crystal; space group; functional; ħω_p [eV]
triclinic Hf8Cu3NiP24; P1; ML-DFT-r2SCAN; 1.9